Rough figures, taken from calculations and perturbed at random

{"compound": "HfO2", "space_group": "Pca21", "system": "migration of interstitial nitrogen, polar orthorhombic, charge -3", "method": "approximate r2SCAN", "remark": "r2SCAN's barrier changed by -0.35 eV from the smaller supercell to the larger, so it may not be converged in the cell's size", "migration energy (along [0 0 1]) [eV]": 1.27}
{"compound": "4H-SiC", "system": "B on Si's site next to a vacancy of C", "method": "approximate HSE06", "charge-neutral pair binding energy [eV]": 3.25}
{"compound": "alpha-Al2O3", "space_group": "R-3c", "system": "nearest-neighbor pair of a copper interstitial and gallium on the aluminum site", "method": "approximate HSE06", "remark": "the host may rearrange around Ga_Al–Cu_i(-1); the host may rearrange around Cu_i(-1)", "stabilization energy of the pair in Ga_Al(0) + Cu_i(-1) → Ga_Al–Cu_i(-1) [eV]": 1.66}
{"compound": "h-BN", "space_group": "P63/mmc", "system": "Mg on B's site", "method": "approximate HSE06", "E_C − ε(0/-1) [eV]": 3.89}
{"compound": "β-Ga2O3", "system": "1NN complex of an empty O lattice site with F on the O sublattice", "method": "approximate HSE06", "binding energy of the +1 complex [eV]": 0.36}
{"compound": "2H-AlN", "system": "Hf_Al-Y_Al complex", "method": "approximate HSE06", "E(0/-1) − E_VBM [eV]": 5.33}
{"compound": "monoclinic ZrO2", "system": "Si_Zr-H_i complex", "method": "approximate HSE06", "binding energy, neutral complex from neutral partners [eV]": 1.21}
{"compound": "alpha-GaN", "system": "Be on Ga's site next to Cd on Ga's site", "method": "approximate HSE06", "complex binding energy, Be_Ga(-1) + Cd_Ga(0) → Be_Ga–Cd_Ga(-1) [eV]": 0.45}